# ML estimates for known or invented materials

ML-r2SCAN+rVV10 gives I-43d Y2C3(100) on F-43m AlAs(100) (remark: this method failed a lab check) a W_sep of 1.91 J m-2.